Properties predicted by machine learning for real and hypothetical materials

| crystal | theory | remark | tensile modulus [GPa] |
|---|---|---|---|
| amorphous (Al$_2$O$_3$)$_{0.326}$(Nb$_2$O$_5$)$_{0.225}$(MgO)$_{0.326}$(HfO$_2$)$_{0.124}$ | ML-r²SCAN+rVV10 | a learned potential made the glass | 121 |